Surrogate-model predictions

surrogate r²SCAN+rVV10 run on fcc gold (100) on β-ZrMo2O8 (001) (remark: this method failed a lab check: work of separation) finished: work of separation = 0.49 J/m²